Estimates from a network trained on simulations for known or invented materials (not first-principles results):

We ran ML-r2SCAN on MnAg4SnPdPbO8 (space group P-1) and found that its effective mass of holes is 2.44 m_e.